Estimated by a model fitted to DFT

Within ML-HSE06, S on the O sublattice paired with the Y_Hf substitutional defect at nearest-neighbour distance in monoclinic HfO2 (remark: shallow levels aren't counted) is found to have a position of the +5/+3 level above the VBM of 1.23 eV.